Machine-learning estimates, not calculations

At the ML-predicted r²SCAN+rVV10 level, Cu3NbS4(100) covered by tetragonal YSi2(001) (remark: this method failed a lab check: work of separation) shows a work per unit area to separate the interface into two free surfaces of 1.08 J m-2.